Estimates, from a fitted model

For each compound: ML-estimated optical refractive index; ML-estimated highest zone-centre phonon frequency [cm-1]; ML-estimated Vickers hardness [GPa]
KNaO₄Te = 1.61 789 2.0
Na₆BaS₄O₁₆ = 1.51 1217 1.9
KAg(SrN)₂ = 2.45 579 2.8
As0.1Sb1.9Se3 (Pnma) = 4.57 228 0.8
Na₅Al₃Tl₆Ni₂F₂₄ = 1.57 598 2.0
Cd₀.₀₂₀₃Ca₀.₃₈₄₈Sr₀.₃₃₆Ba₀.₂₅₉F₂ = 1.45 408 1.8
W₂S₇ = 2.85 530 2.1
KHoSe₂O₈ = 1.67 938 2.7
Pb₀.₈₆Cd₀.₁₄F₂ = 1.78 364 1.4
Sc₂CoIrO₆ = 2.20 684 11
AgS₀.₈Bi₀.₂ = 3.31 294 0.64
K₃AgSb₂S₂O₁₁ = 1.70 1116 2.1
Al₂SiO₄.₀₉F₁.₉₅H₀.₀₅ = 1.60 1107 13
Hg(NH₃)₂Cl₂ = 1.74 2558 0.69
Nb₀.₈₄Ta₀.₁₆BO₄ = 2.28 1078 20
rhombohedral CuCr₀.₉₈Zn₀.₀₂O₂ (R3̄m, rhombohedral) = 2.48 711 7.7
ScHO = 2.17 1268 7.6
Ir0.98Fe0.01Sn0.97Y0.04B1.8Pr0.2O6 = 2.02 1273 10
Sc₀.₈₈Y₀.₁₂PO₄ = 1.80 1116 10
CuZnH₈Cl₄O₄ = 1.66 2773 1.8
PdHfF₆ = 1.48 641 3.2
Sr₂H₈As₂S₃O₁₂ = 1.63 2414 1.9
Al₃Ag₇Se₆S₂ = 2.55 434 1.4
triclinic CaHAsBr₄ (P1̄, triclinic) = 1.97 1026 0.9
K₂GeO₃ = 1.60 791 2.6
AgMg₃F₇ = 1.41 554 3.6
SrCdPbF₆ = 1.59 373 1.7
CdF₁₁FeK₃Zn₂ = 1.46 529 2.1
Li₂Cu₅Ge₄O₁₄ = 1.91 891 5.8
cubic Cs₂RbSbCl₆ (Fm3̄m, cubic) = 1.73 278 0.70
Ba₂Ni₂Te₂P₂O₁₃ = 1.85 1071 5.4
NiGeO₃ = 2.02 744 9